According to ML-r2SCAN with hybrid band edges, a-Nb0.9Ga0.1O2.4 in contact with GaN (remark: a learned potential made the glass; this method failed a lab check) has a ΔEc (Nb0.9Ga0.1O2.4 relative to GaN) of 0.8 eV.

At the ML-r2SCAN with hybrid band edges level, a-Y0.7Ta0.3O1.54N0.17 in contact with Ge (remark: a learned potential made the glass; this method failed a lab check) shows a ΔEc (Y0.7Ta0.3O1.54N0.17 relative to Ge) of 2.3 eV.